Estimates from a network trained on simulations for possibly hypothetical materials (not calculations)

## (001)-oriented CeN2 surface (Cmce)
ML-r2SCAN+rVV10 results
electron work function: 3.50 eV

## TbDy3Mn25Si3B4 (Pbam)
ML-r2SCAN results
ρ(300 K): 160 μΩ·cm

## cubic LiCl(100)/rhombohedral Al2O3(0001) heterostructure
ML-r2SCAN+rVV10 with HSE06 band edges results
valence band step from Al2O3 to LiCl: 0.10 eV

## NiZn/AlGaAs2(001) metal-semiconductor junction
ML-r2SCAN results
γ_int: 0.95 J/m²

## monolayer PdSe2 on Cu(100)
ML-r2SCAN+rVV10 results
work per unit area to rigidly separate the interface: 2.01 J/m²

## Cd(0001)–HfO2(001) (baddeleyite structure) interface
ML-r2SCAN+rVV10 with HSE06 band edges results
barrier height Φ_Bn: 1.31 eV

## TiSe2/1L-InSe contact
ML-r2SCAN+rVV10 with HSE06 band edges results
remark: this method failed a lab check
barrier height Φ_Bn: 1.34 eV

## (001)-oriented Al4Bi3As surface (I-42m), from the bulk band edges
ML-HSE06 results
IP: 5.02 eV

## C3A (C2/c)
ML-r2SCAN+U results
bulk modulus B_0: 97 GPa

## Al6ON3 (P1)
ML-PBEsol results
predicted bandgap: 0.00 eV

## In0.625Ga0.375As0.5625P0.4375–Hg0.5625Zn0.4375S0.8125Te0.1875 heterointerface, strained to ZnTe (001)
ML-HSE06 with spin–orbit coupling results
remark: this method failed a lab check
valence band step from Hg0.5625Zn0.4375S0.8125Te0.1875 to In0.625Ga0.375As0.5625P0.4375: 0.31 eV

## BiCuGe2Se6 (P-31c)
ML-HSE06 results
predicted bandgap: 1.16 eV

## Pnma NiSi(111) on P63/mmc InSe(0001)
ML-r2SCAN+rVV10 with HSE06 band edges results
remark: this method failed a lab check
barrier height Φ_Bn: -0.10 eV

## Cd3BeS4 (I-42m), indium-for-cadmium substitution
an ML model of the study of a defect (r2SCAN, against HSE06's band edges) results
remark: further charges may be stable
E_form (mid-gap Fermi level, growth conditions favoring the defect): -0.40 eV

## Ca4GeTe5 (R-3m), Te migration by the vacancy mechanism, charge: -2, path: the easiest
ML-HSE06 on a learned potential's paths results
migration energy ΔE_m: 1.46 eV

## Tl2Li2US4 (C2/m)
ML-r2SCAN results
hole effective mass: 5.6 m₀

## Hf5PH20C5NO2 (P4_2/m)
ML-r2SCAN+rVV10 results
ΔE_f: -0.63 eV atom⁻¹

## amorphous SiO2/HfO2 interface modified by an oxide layer of 50 at.% Al and 50 at.% Ra on a cation basis
ML-r2SCAN results
remark: a learned potential made the glass; this method failed a lab check; the HfO2 is largely crystalline
V_th shift: -0.607 V

## Sc13V4Ge4MoC8 (P4mm)
ML-r2SCAN results
predicted bandgap: 0.00 eV

## bilayer EuCl3
ML-r2SCAN+rVV10 results
remark: this method failed a lab check
work of separation: 0.270 J/m²

## (001)-oriented MgReN3 surface (Cc), from the bulk band edges
ML-HSE06 results
IP: 6.75 eV

## a-W0.27P0.27B0.25Co0.21
ML-r2SCAN results
remark: a learned potential made the glass
ΔE_form: -0.09 eV atom⁻¹

## (010)-oriented V3O6N surface (Cc)
ML-r2SCAN+rVV10 results
IP: 7.14 eV

## Hf5Ti5Al4Si4C20 (I4/m)
ML-r2SCAN results
predicted bandgap: 0.00 eV